# Approximate values from a learned model for possibly hypothetical materials

Within ML-HSE06 + spin-orbit coupling, AlAs0.1875Sb0.8125/Al0.25Ga0.75Sb on InP(110) (remark: this method failed a lab check) is found to have a hole barrier from the first layer into the second of -0.49 eV. Within ML-r2SCAN on a learned potential's paths, N interstitial migration in Zn3BN3 (P213, no. 198) (path: the easiest) is found to have a migration barrier of 1.04 eV. amorphous Ge34As12S54 was studied in ML-r2SCAN+D3 (remark: a learned potential made the glass), where its formation energy equals -0.19 eV/atom. Within ML-HSE06 + spin-orbit coupling, the Ga0.3125In0.6875As–Zn0.6875Hg0.3125Se heterointerface (substrate: InP(001)) (remark: this method failed a lab check) is found to have an electron barrier from the first layer into the second of 0.15 eV. Within ML-r2SCAN, the C_Nb + Nb_C antisite pair in NbC (P-6m2, no. 187) (charge: 0) is found to have an energy to exchange two nearby atoms of 14.42 eV. Within ML-r2SCAN+U+rVV10 and HSE06, Cs3Ti2Cl9 (Cmc21, no. 36) is found to have a static dielectric constant of 6.30. Ga13Cu4O22 (P-1, no. 2) was studied in ML-r2SCAN, where its mean electron effective mass equals 6.2 electron masses. Within an ML model of the study of a defect (r2SCAN+rVV10, against HSE06's band edges), H at an interstitial site in Bi3SbTe6 (P21/m, no. 11) (remark: further charges may be stable) is found to have a defect's formation energy in mid-gap, under the growth that favours it of 1.28 eV. Mg vacancy diffusion in MgCd2TeO6 (C2/c, no. 15) (ion charge: 2, path: the easiest) was studied in ML-HSE06 on a learned potential's paths, where its migration barrier equals 2.11 eV. RhW7S16 (Amm2, no. 38) was studied in ML-r2SCAN, where its predicted band gap equals 0.00 eV. Within ML-r2SCAN+rVV10 and HSE06, Eu12Si2Sn4O11F18 (Pc, no. 7) is found to have an electronic permittivity of 3.53. Within ML-RPBE, a (001)-oriented surface of Zr2Co2Cu3Al7 (I4mm, no. 107) is found to have an adsorption energy of H by RPBE of -0.51 eV.